Estimates from a network trained on simulations for real and hypothetical materials (not calculations):

ML-r2SCAN+rVV10 predicts that Im-3m Cs(100) on P-6m2 WC(10-10) has a shortest distance across of 3.1 Å.
ML-r2SCAN+rVV10 predicts that Fd-3m LaMg2(100) on Fm-3m TaN(100), fit 2 has a shortest distance across of 2.1 Å.
ML-r2SCAN+rVV10 predicts that Cmc2_1 aluminum tetraoxycarbide (110) on top of R-3m boron subphosphide (10-11) has a shortest distance across of 1.5 Å.
ML-r2SCAN+rVV10 predicts that I4_1/amd tin(100) on top of R-3 barium hexafluorostannate (11-20) has a shortest distance across of 2.8 Å.
ML-r2SCAN+rVV10 gives Pnma neodymium(III) sulfide (101) on top of Cmcm CaPtO3(110) a shortest distance across of 2.2 Å.
ML-r2SCAN+rVV10 predicts that Ia-3 dysprosium oxide (110) on top of P6/mmm SrPd5(10-10) has a shortest distance across of 2.1 Å.
ML-r2SCAN+rVV10 predicts that Fm-3m Rh(111) on P-3m1 ThCu2P2(0001) has a shortest distance across of 2.4 Å.
ML-r2SCAN+rVV10 predicts that P6_3/mmc Ti2AlN(0001) on top of Pnma BaCu2S2(001) has a shortest distance across of 2.4 Å.
ML-r2SCAN+rVV10 predicts that Fm-3m gold(110) on top of Pbam calcium orthostannate (101), coincidence cell 2 has a shortest distance across of 2.2 Å.
ML-r2SCAN+rVV10 gives R-3m SmSI(0001) on top of P-3m1 MgBe2N2(10-11) a shortest distance across of 3.1 Å.
ML-r2SCAN+rVV10 gives Pm-3m FeCo(110) on top of P4_2/nmc mercuric iodide (001), coincidence cell 2 a shortest distance across of 2.6 Å.
ML-r2SCAN+rVV10 predicts that Cmc2_1 Ca3Ti2O7(100) on top of R-3m RbSmO2(10-14) has a shortest distance across of 2.3 Å.